A fitted model's guesses.

[ML-DFT-r2SCAN] interface between La and InAlP2(001): interfacial energy per unit area (γ_int) = -3.32 J/m²
[ML-DFT-r2SCAN] Zr3Ir on GaN(0001): interfacial energy per unit area (γ_int) = -1.22 J/m²
[ML-DFT-r2SCAN] TiCo3 on InGaAs2(001): interfacial energy per unit area (γ_int) = 1.02 J/m²
[ML-DFT-r2SCAN] interface between TiS and InP(001): interfacial energy per unit area (γ_int) = 0.67 J/m²
[ML-DFT-r2SCAN] interface between Ni2In3 and GaSb(110): interfacial energy per unit area (γ_int) = 0.75 J/m²
[ML-DFT-r2SCAN] Ho on Ga2AsP(110): interfacial energy per unit area (γ_int) = -3.30 J/m²
[ML-DFT-r2SCAN] interface between Hf4CuSi4 and GaSb(001): interfacial energy per unit area (γ_int) = 0.89 J/m²
[ML-DFT-r2SCAN] Pd3Sn on AlN(10-10): interfacial energy per unit area (γ_int) = 2.27 J/m²
[ML-DFT-r2SCAN] TaAl3 on GaAs(001): interfacial energy per unit area (γ_int) = 1.14 J/m²
[ML-DFT-r2SCAN] interface between TaCo2Ga and α-Ga2O3(0001): interfacial energy per unit area (γ_int) = 1.42 J/m²
[ML-DFT-r2SCAN] interface between Ir2Si and AlGaSb2(110): interfacial energy per unit area (γ_int) = 0.50 J/m²
[ML-DFT-r2SCAN] WGe2 on AlGaN2(0001): interfacial energy per unit area (γ_int) = 1.92 J/m²
[ML-DFT-r2SCAN] interface between ScRh and 3C-SiC(110): interfacial energy per unit area (γ_int) = 1.65 J/m²
[ML-DFT-r2SCAN] interface between Ti3Au and CdZnTe2(110): interfacial energy per unit area (γ_int) = 0.64 J/m²
[ML-DFT-r2SCAN] interface between TiC and AlSb(001): interfacial energy per unit area (γ_int) = 1.18 J/m²
[ML-DFT-r2SCAN] interface between ZrGe2 and Ga2AsSb(001): interfacial energy per unit area (γ_int) = 0.25 J/m²
[ML-DFT-r2SCAN] interface between CaAg and ZnSe(001): interfacial energy per unit area (γ_int) = -2.12 J/m²
[ML-DFT-r2SCAN] interface between Zr2Cu and GaSb(001): interfacial energy per unit area (γ_int) = -0.39 J/m²
[ML-DFT-r2SCAN] interface between HfN and GaAs(110): interfacial energy per unit area (γ_int) = 1.32 J/m²
[ML-DFT-r2SCAN] interface between VRh and AlN(0001): interfacial energy per unit area (γ_int) = 1.85 J/m²
[ML-DFT-r2SCAN] interface between Na and AlGaN2(000-1): interfacial energy per unit area (γ_int) = 1.60 J/m²
[ML-DFT-r2SCAN] interface between Ir2Si and GaP(110): interfacial energy per unit area (γ_int) = 0.72 J/m²
[ML-DFT-r2SCAN] interface between Mo5Si3 and ZnS(001): interfacial energy per unit area (γ_int) = 1.63 J/m²
[ML-DFT-r2SCAN] Ca2In on Ga2AsP(110): interfacial energy per unit area (γ_int) = -0.78 J/m²
[ML-DFT-r2SCAN] interface between Sc5Si3 and AlP(001): interfacial energy per unit area (γ_int) = 0.09 J/m²
[ML-DFT-r2SCAN] interface between Gd3Si5 and Ge(001): interfacial energy per unit area (γ_int) = 0.09 J/m²
[ML-DFT-r2SCAN] interface between W and β-Ga2O3(001): interfacial energy per unit area (γ_int) = 1.69 J/m²
[ML-DFT-r2SCAN] interface between RhSb and Si(001), with segregated P: interfacial energy per unit area (γ_int) = 0.29 J/m²
[ML-DFT-r2SCAN] interface between Ta5Si3 and Ga2AsP(110): interfacial energy per unit area (γ_int) = 1.39 J/m²
[ML-DFT-r2SCAN] interface between TiN and c-BN(110): interfacial energy per unit area (γ_int) = 3.84 J/m²
[ML-DFT-r2SCAN] interface between TiRh3 and 3C-SiC(001): interfacial energy per unit area (γ_int) = 1.38 J/m²
[ML-DFT-r2SCAN] HfPd3 on H-terminated diamond(110): interfacial energy per unit area (γ_int) = 0.84 J/m²